Machine-learning estimates, not calculations

Crystal & Space group & System & Functional & Remark & Result \\
\hline
monoclinic ZrO2 & - & Nb interstitial in charge state +5 & surrogate r2SCAN & - & migration energy 2.16 eV \\
HfO2 & - & +6 state of the interstitial Cr atom, polar orthorhombic & ML-HSE06 & - & long-range migration barrier 2.45 eV \\
silicon & - & extra, interstitial Fe atom beside an extra, interstitial Cl atom & ML-predicted HSE06 & shallow levels aren't counted & +1/0 thermodynamic level (from VBM) 0.98 eV \\
4H-SiC & - & Ge on Si's site next to In on Si's site & ML-predicted HSE06 & - & complex binding energy with E_F at the conduction band's bottom -0.1 eV \\
theta-Al2O3 & - & 1NN complex of one Mn atom in place of a host Al atom with Cu substituting for Al & ML-HSE06 & shallow levels aren't counted & ε(0/-1) above the valence band maximum 2.25 eV \\
wurtzite AlN & P6$_3$mc & vanadium interstitial next to a vacancy on the aluminum sublattice & ML-estimated HSE06 & shallow levels aren't counted & acceptor ionization energy (0/-1) 3.51 eV \\
bixbyite In2O3 & - & first-neighbour pair formed by the La-on-In substitution and Ge at a site normally held by In & ML-predicted HSE06 & shallow levels aren't counted & +2/+1 thermodynamic level (from VBM) 0.26 eV \\
β-Ga2O3 & - & complex of a Mo_Ga substitution and interstitial lithium & ML-predicted HSE06 & - & E_B (neutral) 0.08 eV \\
BN & - & Ca(B) diffusing via V(B) carrying total charge -4, zinc-blende & ML-predicted r2SCAN & - & diffusion barrier 3.56 eV \\